Surrogate-model predictions

Calculations on one S atom in place of a host O atom paired with Ba at a site normally held by Al at nearest-neighbour distance in θ-Al2O3 with ML-HSE06 (remark: shallow levels aren't counted) yield a ε(+4/+3) above the valence band maximum of 0.48 eV.